Machine-learning estimates, not calculations

With ML-estimated r2SCAN+rVV10, we obtain for Au(100) (Fm-3m) on a GaF3(10-14) (R-3c) substrate (remark: this method failed a lab check: work of separation) a work of separation of 0.52 J/m2.
Calculations on PtIn2(111) (Fm-3m) on an Al(100) (Fm-3m) substrate with ML-estimated r2SCAN+rVV10 yield a work of separation of 1.67 J/m2.
Calculations on NbB(010) (Cmcm) on an IrGe4(0001) (P3_121) substrate with ML-estimated r2SCAN+rVV10 yield a work of separation of 3.76 J/m2.
Calculations on Ca(001) on SrO(001) (rock salt structure) with ML-estimated r2SCAN+rVV10 (remark: this method failed a lab check: a work of adhesion's change between two substrates) yield a work of separation of 0.6 J/m2.
With ML-estimated r2SCAN+rVV10, we obtain for I4/mmm Ba2PbO4(112) on I41/amd ThSiO4(100) a work of separation of 1.69 J/m2.
Calculations on YSb(100) (Fm-3m) on a TiN(100) (Fm-3m) substrate with ML-estimated r2SCAN+rVV10 yield a work of separation of 0.95 J/m2.
With ML-estimated r2SCAN+rVV10, we obtain for PtGe2(110) (Pnnm) on an AuI(001) (P4_2/ncm) substrate (remark: this method failed a lab check: work of separation) a work of separation of 0.27 J/m2.
With ML-estimated r2SCAN+rVV10, we obtain for Ti(10-10) (P6_3/mmc) on a Co2MnGe(100) (Fm-3m) substrate a work of separation of 5.12 J/m2.
Calculations on Pt3Sn(111) bonded to W2B(101) (CuAl2 type) with ML-estimated r2SCAN+rVV10 (remark: this method has passed no lab check, and failed one on pairs that react) yield a work of separation of 4.18 J/m2.
Calculations on TiAl(110) (P4/mmm) on a CoAl(110) (Pm-3m) substrate with ML-estimated r2SCAN+rVV10 yield a work of separation of 3.63 J/m2.
With ML-estimated r2SCAN+rVV10, we obtain for Ni(110) (Fm-3m) on a SnSb2Te4(0001) (R-3m) substrate (remark: this method failed a lab check: work of separation) a work of separation of 2.19 J/m2.
With ML-estimated r2SCAN+rVV10, we obtain for CuInS2(101) (I-42d) on a NbBO4(100) (I4_1/amd) substrate a work of separation of 0.41 J/m2.
Calculations on YSi2(10-10) (P6/mmm) on a MgSiAs2(101) (I-42d) substrate with ML-estimated r2SCAN+rVV10 (remark: this method failed a lab check: work of separation) yield a work of separation of 0.98 J/m2.
Calculations on CuBS2(110) (I-42d) on a NaYS2(10-14) (R-3m) substrate with ML-estimated r2SCAN+rVV10 yield a work of separation of 0.39 J/m2.
With ML-estimated r2SCAN+rVV10, we obtain for MgSc2S4(110) (Fd-3m) on a Gd3NbO7(100) (Cmcm) substrate a work of separation of 1.76 J/m2.
With ML-estimated r2SCAN+rVV10, we obtain for Zr(0001) (P6_3/mmc) on a Ca2SiO4(100) (Pnma) substrate (remark: this method failed a lab check: work of separation) a work of separation of 1.16 J/m2.
Calculations on PdTe2(0001) (P-3m1) on a TaSb2(001) (C2/m) substrate with ML-estimated r2SCAN+rVV10 yield a work of separation of 1.93 J/m2.
With ML-estimated r2SCAN+rVV10, we obtain for LaSe(100) (Fm-3m) on a RbF(100) (Fm-3m) substrate (remark: this method failed a lab check: work of separation) a work of separation of 0.58 J/m2.
Calculations on NbAs(103) (I4_1md) on a ZrTe2(0001) (P-3m1) substrate with ML-estimated r2SCAN+rVV10 yield a work of separation of 0.52 J/m2.
Calculations on Ca(100) (Fm-3m) on a NbPd3(112) (I4/mmm) substrate with ML-estimated r2SCAN+rVV10 yield a work of separation of 2.28 J/m2.
Calculations on InTe(100) (Fm-3m) on an IrO2(100) (P4_2/mnm) substrate with ML-estimated r2SCAN+rVV10 yield a work of separation of 1.72 J/m2.
With ML-estimated r2SCAN+rVV10, we obtain for CsBr(100) (Pm-3m) on a SrS(100) (Fm-3m) substrate a work of separation of 0.29 J/m2.
With ML-estimated r2SCAN+rVV10, we obtain for NbTe4(111) (P4/mcc) on a CdTe(111)B (F-43m) substrate (remark: this method failed a lab check: work of separation) a work of separation of 0.53 J/m2.
With ML-estimated r2SCAN+rVV10, we obtain for Fe(110) bonded to VSi2(11−21) (C40 type) (remark: this method has passed no lab check, and failed one on pairs that react) a work of separation of 4.28 J/m2.